Crystal  Method  Remark  Unrelaxed work of separation [J/m²]
film of crystalline NbW on amorphous HfO₂  ML-r2SCAN  a learned potential made the glass  3.0
film of crystalline Pd₃Zr on amorphous HfO₂, with 2 interfacial O atoms per nm²  ML-r2SCAN  a learned potential made the glass  3.6
largely disordered SrZr on amorphous ZrO2 with 2 O/nm² between them  ML-r2SCAN  a learned potential made the glass  4.0
film of crystalline Ta₃YN₄ on amorphous HfO₂  ML-r2SCAN  a learned potential made the glass  1.8
film of largely disordered CaTi on amorphous HfO₂, with 7 interfacial O atoms per nm²  ML-r2SCAN  a learned potential made the glass  3.4
film of CoCu on amorphous HfO₂  ML-r2SCAN  a learned potential made the glass  1.4
film of crystalline TaAlN₂ on amorphous Al₂O₃  ML-r2SCAN  a learned potential made the glass  2.3
film of crystalline MoTiN₂ on amorphous HfSiO₄, with 4.5 interfacial O atoms per nm²  ML-r2SCAN  a learned potential made the glass  2.7
crystalline Al3Tc on amorphous Al2O3  ML-r2SCAN  a learned potential made the glass  1.7
film of largely disordered PtTi on amorphous Al₂O₃, with 2 interfacial O atoms per nm²  ML-r2SCAN  a learned potential made the glass  3.3
film of crystalline Ba₃Hf on amorphous Al₂O₃, with 4.5 interfacial O atoms per nm²  ML-r2SCAN  a learned potential made the glass  2.5
film of CrSi₃ on amorphous Al₂O₃, with 7 interfacial O atoms per nm²  ML-r2SCAN  a learned potential made the glass  2.1
crystalline WZrN2 on amorphous ZrO2  ML-r2SCAN  a learned potential made the glass  1.7
film of Re₃Rh on amorphous HfO₂, with 4.5 interfacial O atoms per nm²  ML-r2SCAN  a learned potential made the glass  2.6
film of Zr₃Ru on amorphous SiO₂  ML-r2SCAN  a learned potential made the glass  2.8
Ru3Ag on amorphous ZrO2  ML-r2SCAN  a learned potential made the glass  1.0